# Surrogate-model predictions for materials that may not exist (not first-principles results)

Task: estimate the ML-r²SCAN result for tetragonal ordered Sr0.5Ca0.5Fe2 (#119).
Answer: CIELAB lightness L* 77

Q: What does ML-r²SCAN give for hexagonal Rh3BiO6 (#186)?
A: The electron density-of-states effective mass is 4 m₀.

Q: What does ML-r2SCAN with spin–orbit coupling give for orthorhombic AgKRb2F4 (#63)?
A: The VB spin-splitting coefficient α is 0.000 eV Å.

Task: estimate the ML-r2SCAN+rVV10 shifted to the HSE06 gap result for monoclinic C2H7N5O4 (#14).
Answer: photon energy hν at the 1 per micron onset of direct absorption 3.7 eV

Q: What does ML-r2SCAN+rVV10 give for monoclinic ZrTl2Br4Cl2 (#12)?
A: The energy offset between the first and second valence bands is 0.08 eV.

Q: What does ML-r²SCAN give for rhombohedral trinickel tellurate (#146)?
A: The E_g (r2SCAN, no SOC) is 1.8 eV.

Task: estimate the ML-r2SCAN shifted to the HSE06 gap result for monoclinic TmKP4O12 (#14).
Answer: long-wavelength refractive-index anisotropy 0.016

Task: estimate the ML-r2SCAN+rVV10 shifted to the HSE06 gap result for C13H13VO5 (Pc).
Answer: real refractive index (589 nm) 1.9

Q: What does ML-r²SCAN give for hexagonal Ir3Fe2Ca (#191)?
A: The S-wave velocity V_S is 2.5 km/s.

Task: estimate the ML-r²SCAN result for Pu2SnGe (Amm2).
Answer: ε_2 at 2 eV excluding the intraband (Drude) term 17

Task: estimate the ML-r2SCAN+rVV10 shifted to the HSE06 gap result for orthorhombic strontium chloride fluoride (#60).
Answer: estimated energy difference ΔE (absorption onset minus band gap) 0.21 eV

Q: What does ML-HSE06 give for rhombohedral WTaAs3O12 (#161)?
A: The refractive index n is 1.8.